Estimated by a model fitted to DFT

[surrogate r2SCAN+rVV10] InSe(0001) (P6₃/mmc)/tetragonal AgLaOS(001): separation work = 0.6 J/m²